Q: What does ML-r²SCAN shifted to the HSE06 gap + spin-orbit coupling give for orthorhombic Rb4Sr8Np3WO24 [No. 36]?
A: The direct-transition absorption onset at α = 1 × 10⁴ cm⁻¹ is 2.63 eV.

Task: estimate the ML-r²SCAN+rVV10 shifted to the HSE06 gap result for monoclinic Sc6H3Li2N3O7 [No. 4].
Answer: direct-transition absorption onset at α = 1 × 10⁴ cm⁻¹ 4.51 eV

Q: What does ML-r²SCAN shifted to the HSE06 gap give for orthorhombic sodium tetrafluoroborate (NaBF4) [No. 62]?
A: The direct-transition absorption onset at α = 1 × 10⁴ cm⁻¹ is 9.88 eV.

Q: What does ML-r²SCAN+rVV10 shifted to the HSE06 gap give for monoclinic Re10H12Br4N2Pb [No. 12]?
A: The direct-transition absorption onset at α = 1 × 10⁴ cm⁻¹ is 2.32 eV.

Q: What does ML-r²SCAN+rVV10 shifted to the HSE06 gap give for CsBiGeCl6 [P312]?
A: The direct-transition absorption onset at α = 1 × 10⁴ cm⁻¹ is 4.25 eV.

Q: What does ML-r²SCAN shifted to the HSE06 gap give for monoclinic Ba7Mo4O19 [No. 12]?
A: The direct-transition absorption onset at α = 1 × 10⁴ cm⁻¹ is 3.91 eV.

Q: What does ML-r²SCAN shifted to the HSE06 gap give for rhombohedral YSc3(LaO3)4 [No. 155]?
A: The direct-transition absorption onset at α = 1 × 10⁴ cm⁻¹ is 5.91 eV.

Task: estimate the ML-r²SCAN+rVV10 shifted to the HSE06 gap result for monoclinic C6H4BO2Br [No. 15].
Answer: direct-transition absorption onset at α = 1 × 10⁴ cm⁻¹ 4.66 eV

Q: What does ML-r²SCAN shifted to the HSE06 gap give for rhombohedral Na4La3InO8 [No. 166]?
A: The direct-transition absorption onset at α = 1 × 10⁴ cm⁻¹ is 4.15 eV.

Task: estimate the ML-r²SCAN+U shifted to the HSE06 gap result for rhombohedral MgV(CO3)2 [No. 148].
Answer: direct-transition absorption onset at α = 1 × 10⁴ cm⁻¹ 4.17 eV

Q: What does ML-r²SCAN shifted to the HSE06 gap give for Na12Cr3SnO17 [P1]?
A: The direct-transition absorption onset at α = 1 × 10⁴ cm⁻¹ is 3.29 eV.

Task: estimate the ML-r²SCAN+rVV10 shifted to the HSE06 gap result for rhombohedral Cs4Ac3CeSe8 [No. 166].
Answer: direct-transition absorption onset at α = 1 × 10⁴ cm⁻¹ 4.31 eV

Task: estimate the ML-r²SCAN+rVV10 shifted to the HSE06 gap result for tetragonal ordered KMg1.6Cd2.4Sb3 [No. 123].
Answer: direct-transition absorption onset at α = 1 × 10⁴ cm⁻¹ 1.10 eV

Q: What does ML-r²SCAN shifted to the HSE06 gap give for orthorhombic K2LiTaO4 [No. 36]?
A: The direct-transition absorption onset at α = 1 × 10⁴ cm⁻¹ is 6.49 eV.

Q: What does ML-r²SCAN+rVV10 shifted to the HSE06 gap give for BaSbAsH4S6 [Ima2]?
A: The direct-transition absorption onset at α = 1 × 10⁴ cm⁻¹ is 3.19 eV.

Q: What does ML-r²SCAN+rVV10 shifted to the HSE06 gap give for TiSnO3 [R-3]?
A: The direct-transition absorption onset at α = 1 × 10⁴ cm⁻¹ is 2.71 eV.